Surrogate-model predictions for real and hypothetical materials (not simulated directly):

With ML-r²SCAN, we obtain for CoPdSnTi [I-4m2] a plasma frequency of 2.0 eV. With ML-r²SCAN, we obtain for MgSnSr (013) [Pnma] a surface formation energy of 0.7 J/m^2.